Estimated by a model fitted to DFT

Calculations on Br on O's site next to W on Hf's site in monoclinic HfO2 with ML-estimated HSE06 (remark: shallow levels aren't counted) yield a +1/0 level below the conduction band minimum of 1.33 eV.
Calculations on a potassium interstitial complexed with substitutional vanadium on the silicon site in β-silicon carbide with surrogate HSE yield a pairing energy (neutral pair from neutral constituents, positive means attraction) of 1.28 eV.